ScMg2Ag3 in P4/mmm | ML-r²SCAN | free-carrier plasma frequency: 6.0 eV
GaS monolayer supported on Ti(10-10) | ML-r2SCAN+rVV10 | W_ad (unrelaxed): 6.6 J/m^2